Surrogate-model predictions

[ML-estimated r2SCAN+rVV10] orthorhombic NiSi (001)/rutile RuO2 (100) interface: interface separation energy = 2.96 J/m^2
[ML-estimated r2SCAN+rVV10] trigonal PtSe2 (0001)/tetragonal Sr2ZnN2 (001) interface (remark: this method failed a lab check: work of separation): interface separation energy = 0.68 J/m^2
[ML-estimated r2SCAN+rVV10] tetragonal CoPt (100)/orthorhombic BaMgF4 (010) interface (remark: this method failed a lab check: work of separation): interface separation energy = 0.5 J/m^2
[ML-estimated r2SCAN+rVV10] β-TeO3 (0001)/monoclinic As2Te3 (100) interface: interface separation energy = 1.36 J/m^2
[ML-estimated r2SCAN+rVV10] I4/mmm In(110) on P213 RuSi(100) (remark: this method failed a lab check: work of separation): interface separation energy = 2.31 J/m^2
[ML-estimated r2SCAN+rVV10] cubic YIr2 (111)/hexagonal TaSi2 (10-10) interface: interface separation energy = 4.24 J/m^2
[ML-estimated r2SCAN+rVV10] hexagonal SrCuAs (10-10)/orthorhombic BaZnF4 (010) interface: interface separation energy = 0.43 J/m^2
[ML-estimated r2SCAN+rVV10] cubic BaO (100)/kesterite Cu2ZnSnS4 (100) interface: interface separation energy = 0.6 J/m^2
[ML-estimated r2SCAN+rVV10] orthorhombic Pd7Se4 (010)/hexagonal NbAu2 (10-10) interface: interface separation energy = 4.07 J/m^2
[ML-estimated r2SCAN+rVV10] Mg (0001) coating on WSi2 (101) (molybdenum disilicide type) (remark: this method has passed no lab check, and failed one on pairs that react): work of interfacial separation per unit area = 2.09 J/m^2
[ML-estimated r2SCAN+rVV10] tetragonal CrO2 (101)/hexagonal Be (10-10) interface: interface separation energy = 3.08 J/m^2
[ML-estimated r2SCAN+rVV10] hexagonal NiAs (10-11)/cubic LuPd (110) interface: interface separation energy = 2.84 J/m^2
[ML-estimated r2SCAN+rVV10] orthorhombic Ag3PS4 (100)/trigonal MgI2 (0001) interface: interface separation energy = 0.2 J/m^2
[ML-estimated r2SCAN+rVV10] rock-salt KI (100)/antiperovskite Na3OCl (100) interface: interface separation energy = 0.29 J/m^2
[ML-estimated r2SCAN+rVV10] A15 Cr3Si (110)/cubic ZrRu (100) interface: interface separation energy = 5.32 J/m^2
[ML-estimated r2SCAN+rVV10] bcc Li (110)/orthorhombic Ca2Si (100) interface (remark: this method failed a lab check: work of separation): interface separation energy = 0.99 J/m^2
[ML-estimated r2SCAN+rVV10] cubic LaH2 (111)/orthorhombic Mo2C (010) interface: interface separation energy = 2.81 J/m^2
[ML-estimated r2SCAN+rVV10] orthorhombic MoP2 (111)/rhombohedral As (0001) interface: interface separation energy = 0.73 J/m^2
[ML-estimated r2SCAN+rVV10] Cr (110) coating on HfSiO4 (101) (zircon type) (remark: this method failed a lab check: a work of adhesion's change between two substrates): work of interfacial separation per unit area = 1.63 J/m^2
[ML-estimated r2SCAN+rVV10] Fm-3m PbS(100) on P-3m1 Ge2As2Te5(0001): interface separation energy = 0.34 J/m^2
[ML-estimated r2SCAN+rVV10] orthorhombic Ti3B4 (001)/hexagonal NiSb (10-10) interface: interface separation energy = 2.42 J/m^2
[ML-estimated r2SCAN+rVV10] hexagonal NbN (10-12)/hexagonal MnSb (10-10) interface: interface separation energy = 2.87 J/m^2
[ML-estimated r2SCAN+rVV10] orthorhombic Zr3AlN (001)/fluorite-type PtIn2 (111) interface: interface separation energy = 2.22 J/m^2
[ML-estimated r2SCAN+rVV10] cubic LaMg (110)/hexagonal NbN (10-10) interface: interface separation energy = 2.69 J/m^2
[ML-estimated r2SCAN+rVV10] RuAl (110) coating on Ga2O3 (010) (β-gallia structure) (remark: this method failed a lab check: a work of adhesion's change between two substrates): work of interfacial separation per unit area = 2.39 J/m^2
[ML-estimated r2SCAN+rVV10] hexagonal MoN (10-11)/orthorhombic Pd3B (001) interface: interface separation energy = 3.24 J/m^2
[ML-estimated r2SCAN+rVV10] hexagonal Zr5Si3 (10-10)/tetragonal AlGaAs2 (112) [zincblende (110)] interface (remark: this method failed a lab check: work of separation): interface separation energy = 2.52 J/m^2
[ML-estimated r2SCAN+rVV10] tetragonal Pd4S (110)/monoclinic MoO2 (100) interface: interface separation energy = 1.73 J/m^2
[ML-estimated r2SCAN+rVV10] TiAl(101) on TiAl-ended Ti3AlN(001) (antiperovskite structure) (remark: this method has passed no lab check, and failed one on pairs that react): work of interfacial separation per unit area = 3.1 J/m^2
[ML-estimated r2SCAN+rVV10] hexagonal VB2 (10-11)/NaCl-type ThGe (100) interface: interface separation energy = 2.19 J/m^2
[ML-estimated r2SCAN+rVV10] TiAl (101) coating on ZrO2 (110) (polar orthorhombic hafnia structure) (remark: this method failed a lab check: a work of adhesion's change between two substrates): work of interfacial separation per unit area = 2.02 J/m^2
[ML-estimated r2SCAN+rVV10] rhombohedral KErTe2 (10-14)/trigonal La2O2S (01-11) interface: interface separation energy = 0.61 J/m^2